Estimates, from a fitted model

# ML-estimated static relative permittivity; ML-estimated enthalpy of formation [eV/atom]; ML-estimated highest zone-centre phonon frequency [cm⁻¹]; ML-estimated bulk modulus [GPa]; ML-estimated microhardness [GPa]
Ba2Gd2Ti4O13: 110 -3.50 820 130 7.4
Ca1.52Co0.48GeO4: 11 -2.56 840 110 5.3
Eu3Br3O2: 10 -2.87 320 43 2.33
Sr3Ta2ZnO9: 32 -3.14 840 150 9.5
VNaBaS4: 11 -1.45 490 26 1.66
Bi2Pt1.75Sn0.25O7: 23 -1.03 700 140 6.6
SmV0.98Ta0.02O4 (I41/amd, tetragonal): 11 -3.19 880 120 6.0
Na2PbH6O6: 9 -1.23 2500 37 1.28